Estimates, from a fitted model

# ML-estimated refractive index; ML-estimated bulk modulus [GPa]; ML-estimated mean atomic volume [Å³]; ML-estimated Debye temperature θ_D [K]
Zn3Fe2Ge3O12 is 2.0, 164, 10.73, 548
Ho₂(SO₄)₃ (R3̄) is 1.5, 44.2, 15.30, 335
Rb₄BaSi₃O₉ is 1.6, 49.3, 17.55, 309
Ba₂HgSc₂O₆ (Pnma) is 2.1, 108, 15.52, 327
Li₀.₈₅Ag₀.₁₅H₂FO is 1.4, 30.4, 8.72, 388
NaNb₄Tl₃As₂O₁₇ is 2.1, 66, 15.09, 328
EuZnSbCl is 2.9, 38.3, 26.6, 178
NaCaF₃ is 1.4, 57, 13.81, 465
Na₃Cu₂SbO₆ is 1.9, 89, 11.35, 445
PrOF is 1.9, 122, 15.18, 385